Properties predicted by machine learning for known or invented materials (not calculations)

orthorhombic SrRuO3(010) with a B2 ErMg(100) overlayer by ML-r2SCAN+rVV10 (remark: this method failed a lab check) => W_sep 6.50 J/m^2